Q: What does ML-DFT (r2SCAN) give for Ti3NbCrGe2Ir3Pt2 (space group P4mm, tetragonal)?
A: The formation energy per atom is -0.68 eV/atom.

Task: estimate the ML-r2SCAN+rVV10 result for amorphous Ge23Br44Se33 (remark: a learned potential made the glass).
Answer: tensile modulus 13.5 GPa

Q: What does ML-DFT (r2SCAN) give for the (1 1 -2) BThAu4 surface (space group C2/m, monoclinic)?
A: The surface energy is 0.95 J/m^2.

Task: estimate the ML-r2SCAN+rVV10 result for Y2OI3 (space group C2/m, monoclinic).
Answer: predicted E_g 0.81 eV